Sr3SbP (Pnma), (010) surface, from the bulk band edges | ML-HSE | IP 3.33 eV
PaPtKTe3(041) (Cmcm), from the bulk band edges | ML-HSE | IP 4.81 eV
Y4C3(110) (I-43d), from the bulk band edges | ML-r²SCAN | IP 3.21 eV
MnMg3Li3GeO4F4(001) (P-1), from the bulk band edges | ML-r2SCAN+U | IP 3.92 eV
MgHg2SrSe4 (I-42m), (102) surface, from the bulk band edges | ML-r2SCAN+rVV10 | IP 5.62 eV
NbCoO4(100) (I41md), from the bulk band edges | ML-r2SCAN+U | IP 7.52 eV
MgSiN2 (Pna21), (010) surface, from the bulk band edges | ML-HSE | IP 6.31 eV
SbOBr(11-3) (P21/c), from the bulk band edges | ML-HSE | IP 6.74 eV
Ac2PH2I(11-20) (P-3m1), from the bulk band edges | ML-r2SCAN+rVV10 | IP 4.39 eV
Ba4Nb2O9 (R3m), (11-20) surface, from the bulk band edges | ML-r²SCAN | IP 3.80 eV
AlIn3Sb4(100) (P-43m), from the bulk band edges | ML-r2SCAN+rVV10 | IP 4.57 eV
FeB7O12(01-12) (R-3), from the bulk band edges | ML-HSE | IP 9.41 eV
TlSmTe2 (R-3m), (0001) surface, from the bulk band edges | ML-HSE (remark: 4f levels left out) | IP 3.51 eV
In4Te3 (Pnnm), (100) surface, from the bulk band edges | ML-HSE | IP 4.78 eV
AlBeNa3Si2O8(011) (P21212), from the bulk band edges | ML-HSE | IP 7.67 eV
Ba(IO3)2 (P21/m), (100) surface, from the bulk band edges | ML-HSE | IP 7.16 eV
KFeF3 (Cmcm), (011) surface, from the bulk band edges | ML-HSE | IP 5.10 eV
C2H18N8O8P2(111) (P-1), from the bulk band edges | ML-r²SCAN | IP 6.64 eV
FeSb2S4 (C2/c), (10-1) surface, from the bulk band edges | ML-HSE | IP 5.38 eV
Mo2ErKO8(001) (Pbcn), from the bulk band edges | ML-r²SCAN (remark: 4f levels left out) | IP 7.31 eV
BiMoO4 (R3), (0001) surface, from the bulk band edges | ML-HSE | IP 5.37 eV
Ga2Mg5Sb6(010) (Pbam), from the bulk band edges | ML-r2SCAN+rVV10 | IP 4.25 eV
CaZn3O4 (Pm-3n), (211) surface, from the bulk band edges | ML-HSE | IP 6.05 eV
La6K2Ge3I8(0001) (P-3), from the bulk band edges | ML-r2SCAN+rVV10 | IP 3.48 eV